crystal & space group & case & method & remark & result \\
\hline
junction between HgCdTe (Hg content 68.75%) and In$_{0.25}$Al$_{0.75}$As$_{0.1875}$Sb$_{0.8125}$ on ZnTe(110) & - & - & ML-HSE06 + spin-orbit coupling & this method failed a lab check & conduction-band edge of In$_{0.25}$Al$_{0.75}$As$_{0.1875}$Sb$_{0.8125}$ above that of Hg$_{0.6875}$Cd$_{0.3125}$Te 0.98 eV \\
ErBeSi & Pnma & (001) surface & ML-r²SCAN & - & work function Φ 3.18 eV \\
Mg$_3$PdGa$_3$Si$_2$ (magnesium palladium gallium silicide) & P$\bar{6}$2m, hexagonal & - & ML-r²SCAN & - & ω$_p$ 4.62 eV \\
MnPd4Ga3 & Pmmm & - & ML-GGA-PBEsol & - & bulk resistivity at room temperature 20.2 μΩ-cm \\
SrCa$_2$Ti$_3$Te$_3$O$_{15}$ & C2/c, monoclinic & - & ML-r²SCAN & - & compression modulus 71 GPa \\
ZnPdF5 & F-43m & (110) surface, from the bulk band edges & ML-r²SCAN & - & ionisation energy 8.18 eV \\
Mn-Np-Rh compound MnNpRh$_4$ & Cm, monoclinic & - & ML-r²SCAN & - & ω$_p$ 2.59 eV \\
Cd-Ir-Pt compound Cd$_{12}$Ir$_3$Pt & Imm2, orthorhombic & - & ML-r²SCAN & - & E$_{form}$ -0.06 eV per atom \\
MnFe$_3$N$_4$ (manganese iron nitride) & P$\bar{4}$m2, tetragonal & (001) surface plane & ML-r²SCAN & - & E$_{surf}$ 1.44 J m-2 \\
a-Ta$_{0.97}$P$_{0.03}$O$_{0.556}$N$_{1.296}$ & - & - & ML-r²SCAN & a learned potential made the glass & dielectric constant κ (static) 25.9 \\
Ru(0001) on Li2SiO3(100) (lithium metasilicate structure) & - & - & ML-r2SCAN+rVV10 with HSE06 band edges & - & Φ$_{Bn}$ 3.27 eV \\
monolayer GaSe/Cd(0001) & - & - & ML-r2SCAN+rVV10 with HSE06 band edges & this method failed a lab check & Φ$_{Bn}$ 0.51 eV \\
Rh-Pt-Sn compound Rh$_2$PtSn$_2$ & Cmc2$_1$, orthorhombic & - & ML-r²SCAN & - & ω$_p$ 3.28 eV \\
ZnScGaS4 & I-4 & Zn vacancy & ML-HSE06 & further charges may be stable & ε(0/−1) − E$_v$ 1.16 eV \\
VSnH & P-6m2 & - & ML-r²SCAN & - & modulus of rigidity 62 GPa \\
Hg$_2$Zn$_3$S$_5$ (mercury zinc sulfide) & Imm2, orthorhombic & Zn-on-Hg antisite defect (Zn$_\text{Hg}$), at the chemical potential limit most favorable to the defect & ML-r2SCAN+rVV10 with HSE06 band edges & further charges may be stable & E$_{form}$ (E$_F$ at midgap) -0.08 eV \\
FrRhF$_4$ (francium rhodium fluoride) & C2/c, monoclinic & - & ML-r²SCAN & - & m$_h$* 5.5 m₀ \\
Li$_4$Co$_5$Ge$_3$O$_{16}$ & P2, monoclinic & (101) surface plane & ML-r²SCAN & - & ionisation energy 5.42 eV \\
Na$_3$Pb$_2$SbO$_6$ & C2/m, monoclinic & (10$\bar{1}$) surface plane & ML-r²SCAN & - & ionisation energy 4.49 eV \\
Y-Pd-Ag compound Y$_4$PdAg$_3$ & P4/mmm, tetragonal & (113) surface plane & ML-r²SCAN & - & work function Φ 3.21 eV \\
Al$_{31}$NbTe$_{16}$Se$_{32}$ & P2$_1$/c, monoclinic & - & ML-r2SCAN+rVV10 & - & modulus of rigidity 15.1 GPa \\
LaZnPO & P4/nmm, tetragonal & Ni substitutional on Zn (Ni$_\text{Zn}$) & ML-HSE06 & further charges may be stable & ε(0/−1) − E$_v$ 0.69 eV \\
Rh$_2$(SeO$_3$)$_3$ & P6$_3$/m, hexagonal & neutral vacant O site (Va$_\text{O}$), under oxygen-rich conditions & ML-r²SCAN & - & defect formation enthalpy ΔH$_f$ 2.38 eV \\
scandium arsenate & I4$_1$/amd, tetragonal & (100) surface plane, from the bulk band edges & ML-HSE06 & - & ionisation energy 9.27 eV \\
LiTlCaF$_6$ (lithium thallium calcium fluoride) & P312, trigonal & - & ML-r²SCAN & - & m$_h$* 8.4 m₀ \\
MgAl2As2Se & Pmn21 & - & ML-r²SCAN & - & ion-clamped dielectric constant 6.63 \\
amorphous 86HfO$_2$–14ZnO (mol%) & - & - & ML-r2SCAN with HSE06's shift & a learned potential made the glass; this method failed a lab check & predicted E$_{Tauc}$ 5.31 eV \\
Mn-Al-V-Sn compound MnAlVSn & Immm, orthorhombic & (031) surface plane & an ML model of the study of adsorption in HSE06+D4 (starting from r2SCAN's structures) & - & E$_{ads}$(N) from HSE06+D4 -1.38 eV \\
C$_{14}$H$_{17}$FO$_4$ & P$\bar{1}$, triclinic & - & ML-r2SCAN+rVV10 & - & m$_h$* 12.3 m₀ \\
Ba$_3$Mn$_4$Sb$_4$ (barium manganese antimonide) & Immm, orthorhombic & (114) surface plane & ML-r2SCAN+rVV10 & - & work function Φ 3.27 eV \\
Be2CdAg3BiTe6 & Cmc21 & - & ML-r²SCAN & - & modulus of rigidity 15.4 GPa \\
Pt & P63/mmc & dilute Se solute & ML-r²SCAN & - & heat of solution ΔH$_{sol}$ from the pure element 1.16 eV \\